| compound | symmetry | system | theory | energy required to interchange two atoms on nearby lattice sites [eV] |
|---|---|---|---|---|
| CaZnSiO4 | #62 | Ca–Zn antisite pair, charge: 0 | ML-r2SCAN meta-GGA | 0.93 |
| ZnGeAs2 | #122 | Ge–Zn antisite pair, charge: 0 | ML-r2SCAN meta-GGA | 0.89 |
| AlP3 | #166 | Al–P antisite pair, charge: 0 | ML-r2SCAN meta-GGA | 1.92 |
| TaPdGa | #189 | Pd–Ta antisite pair, charge: 0 | ML-r2SCAN meta-GGA | 1.51 |
| B3 AlSb | - | Al–Sb antisite pair, charge: 0 | ML-r2SCAN meta-GGA | 2.87 |
| Sc4InRh5 | #123 | Sc–In antisite pair, charge: 0 | ML-r2SCAN meta-GGA | 0.20 |
| MgSiS3 | P21/c | Mg and Si on each other's sites, charge: 0 | ML-r2SCAN+rVV10 | 2.24 |
| famatinite-type Cu3AsSe4 | - | Cu–As antisite pair, charge: 0 | ML-r2SCAN meta-GGA | 1.22 |
| SrMgSe2 | R-3m | Se and Mg on each other's sites, charge: 0 | ML-r2SCAN meta-GGA | 5.58 |
| Ba5Zr2N6 | #2 | Ba–Zr antisite pair, charge: 0 | ML-r2SCAN meta-GGA | 2.29 |
| Mg3Ti18Fe12N11 | #131 | Ti–N antisite pair, charge: 0 | ML-r2SCAN meta-GGA | 5.77 |
| LaP2Si | R-3m | P and Si on each other's sites, charge: 0 | ML-r2SCAN meta-GGA | 1.12 |
| ErCoGe2 | #63 | Er–Ge antisite pair, charge: 0 | ML-r2SCAN meta-GGA | 3.10 |
| SbNi2 | Cmcm | Ni and Sb on each other's sites, charge: 0 | ML-r2SCAN meta-GGA | 2.84 |
| Ba2Ga3Co2Ge | #160 | Co–Ga antisite pair, charge: 0 | ML-r2SCAN meta-GGA | 0.59 |
| CsCuS2 | Cmcm | Cs and S on each other's sites, charge: 0 | ML-r2SCAN meta-GGA | 3.63 |